Estimates for ideal, clean interfaces

- MnPt (001)/cubic La (100) interface: surrogate r2SCAN+rVV10 work of separation 3.14 J/m²
- I4/mmm Y2BiO2(001) on P-4m2 Si3Ge(110) [diamond structure (100)]: surrogate r2SCAN+rVV10 (remark: this method failed a lab check: work of separation) work of separation 2.49 J/m²
- Cmcm ZrSi2(001) on I41/a CaZnF4(001): surrogate r2SCAN+rVV10 (remark: this method failed a lab check: work of separation) work of separation 0.95 J/m²
- Zr (0001)/Zr-terminated CaZrO3 (010) interface: surrogate r2SCAN+rVV10 (remark: this method failed a lab check: a work of adhesion's change between two substrates) work of separation 2.13 J/m²
- Cmcm NbB(001) on C2/m Ni3Sn4(20-1): surrogate r2SCAN+rVV10 work of separation 3.19 J/m²
- I4/mmm VNi3(101) on Fm-3m HfN(100): surrogate r2SCAN+rVV10 work of separation 3.58 J/m²
- P6/mmm YSi2(10-10) on Fm-3m Al(111): surrogate r2SCAN+rVV10 work of separation 1.56 J/m²
- SnS2 (0001)/BaSb2O6 (11-20) interface: surrogate r2SCAN+rVV10 work of separation 0.23 J/m²
- Cs (100)/Fe3Al2Si3 (001) interface: surrogate r2SCAN+rVV10 (remark: this method failed a lab check: work of separation) work of separation 1.25 J/m²
- Tb (10-11)/LiPb (10-11) interface: surrogate r2SCAN+rVV10 work of separation 2.16 J/m²
- Re (0001)/Zr3Al3C5 (0001) interface: surrogate r2SCAN+rVV10 work of separation 3.47 J/m²
- HoS (100)/MgAs4 (100) interface: surrogate r2SCAN+rVV10 (remark: this method failed a lab check: work of separation) work of separation 1.03 J/m²
- Fd-3m C(100) on Pnma CaZrO3(010): surrogate r2SCAN+rVV10 work of separation 3 J/m²
- AuSn (10-11)/Co2MnSi (110) interface: surrogate r2SCAN+rVV10 work of separation 2.42 J/m²
- Mo5Ge3 (110)/V2C (110) interface: surrogate r2SCAN+rVV10 work of separation 4.99 J/m²
- Hf2Si (101)/Fe3Al2Si4 (010) interface: surrogate r2SCAN+rVV10 work of separation 3.62 J/m²
- Sr2Nb2O7 (010)/PrScO3 (001) interface: surrogate r2SCAN+rVV10 work of separation 1.38 J/m²
- Fm-3m SrF2(111) on P-3m1 Pd3P2S8(0001): surrogate r2SCAN+rVV10 work of separation 0.11 J/m²
- I4/mmm TiH2(112) on P21/c As2Se3(010): surrogate r2SCAN+rVV10 (remark: this method failed a lab check: work of separation) work of separation 1.14 J/m²
- Mo(110) on C-ended Ti3AlC(001) (antiperovskite structure): surrogate r2SCAN+rVV10 (remark: this method has passed no lab check, and failed one on pairs that react) work of separation 4.38 J/m²
- LaPd3 (110)/SrHfO3 (001) interface: surrogate r2SCAN+rVV10 (remark: this method failed a lab check: work of separation) work of separation 1.89 J/m²
- SrNbO3 (010)/PaAs2 (001) interface: surrogate r2SCAN+rVV10 work of separation 1.87 J/m²
- Pb (100)/Ba2ZrO4 (001) interface: surrogate r2SCAN+rVV10 (remark: this method failed a lab check: work of separation) work of separation 0.48 J/m²
- TaB2 (10-12)/Hf3AlN (010) interface: surrogate r2SCAN+rVV10 work of separation 4.47 J/m²
- Lu2Si2O7 (110)/SmSF (001) interface: surrogate r2SCAN+rVV10 work of separation 0.75 J/m²
- Nb3Se4 (10-10)/FeSe2 (010) interface: surrogate r2SCAN+rVV10 (remark: this method failed a lab check: work of separation) work of separation 1.08 J/m²
- Na3OCl (100)/PtGeSe (100) interface: surrogate r2SCAN+rVV10 work of separation 1.46 J/m²
- Ce (111)/CaZrO3 (001) interface: surrogate r2SCAN+rVV10 (remark: this method failed a lab check: a work of adhesion's change between two substrates) work of separation 1.64 J/m²
- Co2Al9 (101)/InTe (110) interface: surrogate r2SCAN+rVV10 work of separation 1.51 J/m²
- NiB (010)/Mo (100) interface: surrogate r2SCAN+rVV10 work of separation 3.95 J/m²
- Pb (001)/rutile-type SiO2 (100) interface: surrogate r2SCAN+rVV10 (remark: this method failed a lab check: a work of adhesion's change between two substrates) work of separation 0.35 J/m²
- MgAl2O4 (100)/Si (110) interface: surrogate r2SCAN+rVV10 work of separation 2.37 J/m²